According to ML-r²SCAN and HSE06, CaWTaO6 (P312) has a sub-bandgap reflectance of 0.12.

According to ML-r2SCAN meta-GGA, gallium niobate (GaNbO4) (Pnc2) has a sub-bandgap reflectance of 0.14.

At the ML-r2SCAN meta-GGA level, Sr2PrAgF8 (I4/mmm) shows a sub-bandgap reflectance of 0.044.

At the ML-r²SCAN+U and HSE06 level, CaNiF5 (C2/c) shows a sub-bandgap reflectance of 0.043.

According to ML-r²SCAN+U and HSE06, U7Cu9O24 (P1) has a sub-bandgap reflectance of 0.16.

According to ML-HSE06 hybrid DFT, Sr2SiZrO6 (Fm-3m) has a sub-bandgap reflectance of 0.10.

At the ML-HSE06 hybrid DFT level, LiTbW2O8 (P2/c) shows a sub-bandgap reflectance of 0.11.

According to ML-r²SCAN and r²SCAN+rVV10, Ba2Be3ZnSbAs7 (Cc) has a sub-bandgap reflectance of 0.30.

According to ML-HSE06 hybrid DFT, TiSeS (P3m1) has a sub-bandgap reflectance of 0.34.

At the ML-HSE06 hybrid DFT level, LaSmSc2O6 (P-1) shows a sub-bandgap reflectance of 0.12.

According to ML-r²SCAN+U and PBEsol+U, Co2ZrO4 (I41/a) has a sub-bandgap reflectance of 0.18.

According to ML-HSE06 hybrid DFT, cerium disulfide (CeS2) (P21/c) has a sub-bandgap reflectance of 0.24.

According to ML-HSE06 hybrid DFT, Mn2B2S7 (P4/n) has a sub-bandgap reflectance of 0.26.

At the ML-HSE06 hybrid DFT level, Cs2P2S6 (Immm) shows a sub-bandgap reflectance of 0.10.

At the ML-r2SCAN meta-GGA level, Ba2Si3GeS2O16 (P3) shows a sub-bandgap reflectance of 0.063.

At the ML-r2SCAN meta-GGA level, GaAs2 (P21/c) shows a sub-bandgap reflectance of 0.30.